Q: What does ML-r2SCAN+rVV10 give for monoclinic NiPtS₂Cl₂ (space group No. 4)?
A: The formation energy is -0.66 eV atom⁻¹.

Q: What does ML-r2SCAN meta-GGA give for a neutral Ru vacancy defect in tetragonal ScRuIn (space group No. 107) (Ru-rich)?
A: The defect formation energy is 1.31 eV.

Task: estimate the ML-HSE06 hybrid DFT result for F replacing Se in cubic RhSbSe (space group No. 198) (remark: further charges may be stable).
Answer: transition level ε(0/+) measured from the VBM 1.10 eV

Task: estimate the ML-r2SCAN+rVV10 result for cubic rubidium chloride (space group No. 225) (remark: without LO-TO splitting).
Answer: maximum zone-center phonon frequency (no LO-TO splitting) 132 cm⁻¹

Q: What does ML-r2SCAN meta-GGA give for hexagonal Nb₄CN₃ (space group No. 187)?
A: The mean linear CTE at 300 K is 4.8 ppm/K.

Task: estimate the ML-HSE06 hybrid DFT result for trigonal CuTi₃Se₆ (space group No. 163).
Answer: predicted band gap 0.00 eV

Q: What does ML-r2SCAN meta-GGA give for a-Ni₀.₅Hf₀.₂₅P₀.₂₅ (remark: a learned potential made the glass)?
A: The formation energy per atom is -0.73 eV atom⁻¹.

Q: What does ML-r2SCAN with HSE06 band edges give for Tm replacing Ag in tetragonal silver indium disulfide (space group No. 122) (in the growth that favours it most) (remark: further charges may be stable)?
A: The formation energy (E_F = E_g/2) is 1.21 eV.

Task: estimate the ML-r2SCAN meta-GGA result for orthorhombic TaCrC₂(021) surface (space group No. 59).
Answer: surface energy per unit area 2.03 J/m²

Q: What does ML-r2SCAN+rVV10 with HSE06 band edges give for orthorhombic ScAlN₂(100) [wurtzite (11-20)] on a SiO₂(101) [P4₁2₁2] substrate?
A: The VBO (ScAlN₂ − SiO₂) is 2.97 eV.

Q: What does ML-r2SCAN meta-GGA give for VIr/CdS(0001)?
A: The interface energy E_int is 0.89 J/m².

Task: estimate the ML-r2SCAN+rVV10 with HSE06 band edges result for Pd(001) on SrO(001) (rock salt structure).
Answer: E_c − E_F at the interface 2.67 eV

Q: What does ML-r2SCAN meta-GGA give for hexagonal YHfTaB₆(112̄2) surface (space group No. 187)?
A: The adsorption energy E_ads of H at the r2SCAN level is -1.20 eV.

Q: What does ML-r2SCAN+rVV10 with HSE06 band edges give for a fcc Cu(100) contact on hexagonal SrCuAs(101̄0) (remark: this method failed a lab check)?
A: The E_c − E_F at the interface is 0.70 eV.

Q: What does ML-r2SCAN meta-GGA give for the crystalline Rh₃W–amorphous Al₂O₃ interface, interfacial oxygen 4.5 nm⁻² (remark: a learned potential made the glass)?
A: The unrelaxed work of separation is 1.98 J/m².

Q: What does ML-r2SCAN+rVV10 with HSE06 band edges give for R-3c CaCO3(10-14) on I-42d CuGaS2(110), fit 2?
A: The VBO (CaCO₃ − CuGaS₂) is -2.81 eV.